# Neural-network predictions (not simulated directly)

NaTa0.5Nb0.5O3/LaGa0.5Sc0.5O3 on BiAl0.75Sc0.25O3(001)
functional: an ML model of a dielectric-dependent hybrid + spin-orbit coupling
remark: this method failed a lab check
band offset CBM(LaGa₀.₅Sc₀.₅O₃) − CBM(NaTa₀.₅Nb₀.₅O₃): 2.87 eV

junction between BaTi₀.₇₅Ge₀.₂₅O₃ and strontium zirconate (substrate: LSAT(001))
functional: an ML model of a dielectric-dependent hybrid + spin-orbit coupling
remark: this method failed a lab check
band offset CBM(SrZrO₃) − CBM(BaTi₀.₇₅Ge₀.₂₅O₃): 1.86 eV

junction between β-Al₀.₇₅In₀.₂₅GaO₃ and β-Al₁.₂₅In₀.₅Ga₀.₂₅O₃ (substrate: β-AlGaO₃(001))
functional: an ML model of a dielectric-dependent hybrid + spin-orbit coupling
remark: this method failed a lab check
band offset CBM(β-Al₁.₂₅In₀.₅Ga₀.₂₅O₃) − CBM(β-Al₀.₇₅In₀.₂₅GaO₃): -0.05 eV

junction between BiAl₀.₅Sc₀.₅O₃ and KTa₀.₅Sb₀.₅O₃ (substrate: SrHf₀.₂₅Ti₀.₇₅O₃(001))
functional: an ML model of a dielectric-dependent hybrid + spin-orbit coupling
remark: this method failed a lab check
band offset CBM(KTa₀.₅Sb₀.₅O₃) − CBM(BiAl₀.₅Sc₀.₅O₃): 0.86 eV

junction between LaSc₀.₇₅Y₀.₂₅O₃ and silver niobate (substrate: PbSnO₃(001))
functional: an ML model of a dielectric-dependent hybrid + spin-orbit coupling
remark: this method failed a lab check
band offset CBM(AgNbO₃) − CBM(LaSc₀.₇₅Y₀.₂₅O₃): -3.25 eV

junction between β-(Al₀.₂₅Ga₀.₇₅)₂O₃ and β-In₂O₃ (substrate: β-Ga₂O₃(−201))
functional: an ML model of a dielectric-dependent hybrid + spin-orbit coupling
remark: this method failed a lab check
band offset CBM(β-In₂O₃) − CBM(β-Al₀.₅Ga₁.₅O₃): -1.35 eV

junction between BaSn₀.₂₅Ti₀.₇₅O₃ and K₀.₅Ag₀.₅SbO₃ (substrate: PbHf₀.₅Ti₀.₅O₃(001))
functional: an ML model of a dielectric-dependent hybrid + spin-orbit coupling
remark: this method failed a lab check
band offset CBM(K₀.₅Ag₀.₅SbO₃) − CBM(BaSn₀.₂₅Ti₀.₇₅O₃): -1.94 eV

junction between β-Al₀.₅In₀.₂₅Ga₁.₂₅O₃ and β-Al₁.₂₅In₀.₂₅Ga₀.₅O₃ (substrate: β-Al₀.₂₅Ga₁.₇₅O₃(001))
functional: an ML model of a dielectric-dependent hybrid + spin-orbit coupling
remark: this method failed a lab check
band offset CBM(β-Al₁.₂₅In₀.₂₅Ga₀.₅O₃) − CBM(β-Al₀.₅In₀.₂₅Ga₁.₂₅O₃): 0.48 eV

junction between β-(Al₀.₃₇₅Ga₀.₆₂₅)₂O₃ and β-(Al₀.₆₂₅Ga₀.₃₇₅)₂O₃ (substrate: β-Ga₂O₃(−201))
functional: an ML model of a dielectric-dependent hybrid + spin-orbit coupling
remark: this method failed a lab check
band offset CBM(β-Al₁.₂₅Ga₀.₇₅O₃) − CBM(β-Al₀.₇₅Ga₁.₂₅O₃): 0.45 eV

β-Al1.25In0.25Ga0.5O3/β-Al1.5Ga0.5O3 on β-AlIn0.25Ga0.75O3(001)
functional: an ML model of a dielectric-dependent hybrid + spin-orbit coupling
remark: this method failed a lab check
band offset CBM(β-Al₁.₅Ga₀.₅O₃) − CBM(β-Al₁.₂₅In₀.₂₅Ga₀.₅O₃): 0.63 eV

junction between barium titanate and La₀.₅Y₀.₅Al₀.₂₅Sc₀.₇₅O₃ (substrate: Sr₀.₅Pb₀.₅Hf₀.₇₅Ti₀.₂₅O₃(001))
functional: an ML model of a dielectric-dependent hybrid + spin-orbit coupling
remark: this method failed a lab check
band offset CBM(La₀.₅Y₀.₅Al₀.₂₅Sc₀.₇₅O₃) − CBM(BaTiO₃): 2.88 eV

junction between β-Al₁.₂₅In₀.₅Ga₀.₂₅O₃ and β-AlIn₀.₂₅Ga₀.₇₅O₃ (substrate: β-Ga₂O₃(001))
functional: an ML model of a dielectric-dependent hybrid + spin-orbit coupling
remark: this method failed a lab check
band offset CBM(β-AlIn₀.₂₅Ga₀.₇₅O₃) − CBM(β-Al₁.₂₅In₀.₅Ga₀.₂₅O₃): 0.10 eV